Estimates, from a fitted model

Each compound, then its ML-estimated band gap [eV]
Cs₀.₇₅Rb₂.₂₅Mo₂Br₉ 2.37
Na₀.₁K₀.₉AsSe₂ 1.89
BaSm₂NiS₅ 1.29
BeBi₄S₄I₂Br₄ 1.54
K₂In₂.₇₅Ga₀.₂₅AgSe₆ 1.80
Cd₀.₁₄Zn₀.₈₆Se 2.46
MoSe₁.₇Te₀.₃₁₆₈O₀.₀₀₃₂ 1.43
Eu₀.₉₇Ca₀.₀₃Mg₂Bi₂ 0.28